Q: What does ML-r²SCAN give for orthorhombic Ti₆SiSn₂ [Immm, #71]?
A: The average sound speed v_avg is 3.60 km/s.